Predictions of a model fitted to DFT for materials that may not exist (not first-principles results):

When C4H6B12Cs2I12N2 in C2/m is calculated with ML-HSE06, the estimated energy gap is 2.93 eV.